Surrogate-model predictions

Task: estimate the ML-r2SCAN+rVV10 result for Os(0001) on a Ti-terminated Ti$_2$GaC(0001) (211 MAX structure) substrate (remark: this method has passed no lab check, and failed one on pairs that react).
Answer: ideal work of separation (W$_{sep}$) 5.77 J m⁻²

Q: What does ML-r2SCAN+rVV10 give for Ni$_3$Sn$_4$(001) (C2/m) on CaAg(010) (Cmcm)?
A: The separation work is 1.61 J m⁻².

Task: estimate the ML-r2SCAN+rVV10 result for Hf(10$\bar{1}$0) (P6$_3$/mmc) on YSi$_2$(10$\bar{1}$0) (P6/mmm).
Answer: separation work 3.27 J m⁻²

Q: What does ML-r2SCAN+rVV10 give for Zr$_3$Al$_3$C$_5$(0001) (P6$_3$/mmc) on RuAl(110) (Pm$\bar{3}$m)?
A: The separation work is 3.45 J m⁻².

Task: estimate the ML-r2SCAN+rVV10 result for CdTe(111)B (F$\bar{4}$3m) on CaCd$_2$As$_2$(0001) (P$\bar{3}$m1).
Answer: separation work 0.56 J m⁻²

Task: estimate the ML-r2SCAN+rVV10 result for LaLuO$_3$(100) (Pnma) on CaZrO$_3$(010) (Pnma).
Answer: separation work 1.47 J m⁻²

Task: estimate the ML-r2SCAN+rVV10 result for BaNbO$_3$(100) (Pm$\bar{3}$m) on MgAu(100) (Pm$\bar{3}$m).
Answer: separation work 1.37 J m⁻²

Q: What does ML-r2SCAN+rVV10 give for Fm-3m HfN(100) on P4/mmm NbIr(110)?
A: The separation work is 3.39 J m⁻².

Q: What does ML-r2SCAN+rVV10 give for P63/mmc Be(0001) on Pnma Pt3Ge2(100)?
A: The separation work is 3.47 J m⁻².

Q: What does ML-r2SCAN+rVV10 give for GdSb(100) (Fm$\bar{3}$m) on Nb$_5$Se$_4$(100) (I4/m)?
A: The separation work is 1.07 J m⁻².

Q: What does ML-r2SCAN+rVV10 give for Au(001) on a NiSi(111) (MnP structure) substrate (remark: this method has passed no lab check, and failed one on pairs that react)?
A: The ideal work of separation (W$_{sep}$) is 2.55 J m⁻².

Q: What does ML-r2SCAN+rVV10 give for YSi$_2$(103) (I4$_1$/amd) on Sr$_3$Ti$_2$O$_7$(001) (I4/mmm) (remark: this method failed a lab check: work of separation)?
A: The separation work is 0.89 J m⁻².

Q: What does ML-r2SCAN+rVV10 give for PrH$_2$(111) (Fm$\bar{3}$m) on CeO$_2$(111) (Fm$\bar{3}$m) (remark: this method failed a lab check: work of separation)?
A: The separation work is 2.44 J m⁻².

Task: estimate the ML-r2SCAN+rVV10 result for Fm-3m Al(100) on Immm Nb3B4(001).
Answer: separation work 3.93 J m⁻²

Task: estimate the ML-r2SCAN+rVV10 result for Mo$_2$N(100) (I4$_1$/amd) on HfS$_3$(001) (P2$_1$/m) (remark: this method failed a lab check: work of separation).
Answer: separation work 1.57 J m⁻²

Task: estimate the ML-r2SCAN+rVV10 result for Cu$_3$AsS$_4$(110) (Pmn2$_1$) on Cu$_3$PSe$_4$(110) (Pmn2$_1$).
Answer: separation work 0.63 J m⁻²